Values estimated by a neural network for known or invented materials

| Formula | Space group | Case | Method | Conduction-band effective mass [m₀] |
|---|---|---|---|---|
| C7H5BrN2S | P1 | - | ML-r2SCAN+rVV10 | 4.9 |
| SrY2Si3O10 | P21/m | - | ML-r2SCAN | 0.52 |
| Cu2GeS3 | P21/c | - | ML-r2SCAN | 0.206 |
| Dy2O2(O2) | P-3m1 | - | ML-r2SCAN | 1.05 |
| Ge2ReO6 | P-31m | - | ML-r2SCAN | 1.67 |
| CsBrH | I4/mmm | - | ML-r2SCAN+rVV10 | 0.50 |
| Ag2CdSiS4 | I-42m | - | ML-r2SCAN, without spin-orbit coupling, over all directions | 0.220 |
| Ge15H23C10BrO8 | P21 | - | ML-r2SCAN+rVV10 | 2.00 |
| Zn8Te7Se | P1 | - | ML-r2SCAN+rVV10 | 0.127 |
| Ca2MoO5 | P1 | - | ML-r2SCAN | 9.9 |
| LiMgCl3 | R3c | - | ML-r2SCAN+rVV10 | 0.42 |
| K2UZrN4 | P2/m | - | ML-r2SCAN | 2.36 |
| C9H14O4S | P-1 | - | ML-r2SCAN | 6.0 |
| Ba3PbF8 | I4/mmm | - | ML-r2SCAN+rVV10 | 1.13 |
| BeGeBr4 | C2/m | - | ML-r2SCAN+rVV10 | 0.58 |
| NaLi8Tl2N2O10 | P1 | - | ML-r2SCAN | 5.3 |
| K2CrPdO5 | Cmc21 | - | ML-r2SCAN+U | 8.2 |
| Ca3GeO | Pnma | - | ML-r2SCAN+rVV10 | 0.205 |
| H4CaF6 | R-3c | - | ML-r2SCAN | 0.61 |
| BiCrO4F | C2/m | - | ML-r2SCAN | 2.56 |
| Ge4H6Mn2O6 | P21/c | - | ML-r2SCAN+U+rVV10 | 1.79 |
| Ba2SbH | P21/c | - | ML-r2SCAN+rVV10 | 0.71 |
| Rb4TeS | P4/mmm | - | ML-r2SCAN+rVV10 | 0.36 |
| Cd3InO7 | P21 | - | ML-r2SCAN+U | 4.8 |
| CsTlCu2Te2Se7 | Pm | - | ML-r2SCAN+rVV10 | 0.48 |
| Ac2Al2TeCS3 | P-3m1 | - | ML-r2SCAN+rVV10 | 0.46 |
| Fr9K2Eu3Cr2F24 | Pc | - | ML-r2SCAN+U | 7.9 |
| NaAgAl2F8 | Amm2 | - | ML-r2SCAN | 0.65 |
| Pb6Zn7GaS7Se7 | R3 | carriers: electrons | ML-HSE06 without spin-orbit coupling, over all directions | 0.84 |
| MnNi2O4 | P4/mmm | - | ML-r2SCAN+U | 0.91 |
| Li6Si2O7 | P21/c | - | ML-r2SCAN | 0.61 |
| Cs3Li5Br8 | R-3m | - | ML-r2SCAN+rVV10 | 0.38 |